Estimates, from a fitted model

Columns: ML-estimated c-axis lattice constant [ångströms]; ML-estimated fusion temperature [K]
HfAsS [P4/nmm] | 7.28 1838
O3Bi [P63cm] | 7.99 1067
Cs3Cr2Br7.1I1.9 [P-3m1] | 12.96 923
GdCu3Ga7 [R-3c] | 10.62 1046
NaGeN [P63mc] | 8.53 1074
Na2Hf2As2O [I4/mmm] | 16.77 1651
Rb2Mo15O19 [R-3c] | 13.35 1660
CeCrSi3 [P63/mmc] | 6.37 1621
CoO6SeTe [P42/mnm] | 12.88 1091
HfInS [P4/nmm] | 11.17 1654
TbScAs [P4/nmm] | 10.11 2156
Pt4FeRh3 [P4/mmm] | 5.000 1819
Hf0.58Mo0.42C [P-6m2] | 9.02 3145
Al3B10Co29Si4 [P4/nmm] | 6.79 1525
SmH3Ru3O6 [R3m] | 10.85 1325
TbAgTe2 [R-3m] | 7.25 1378
InNi5Se [P4/mmm] | 6.77 1309
NbPO4 [P42/mnm] | 5.61 1234
Sn3TbBi2 [P-3m1] | 8.40 843
Ca7Mg4O13 [P4/m] | 7.00 2062
Ti2BC2 [I4/mmm] | 11.53 2777
Be12Ta [I4/mmm] | 4.465 2020
SrW0.7Cr0.3O4 [I41/a] | 13.07 1665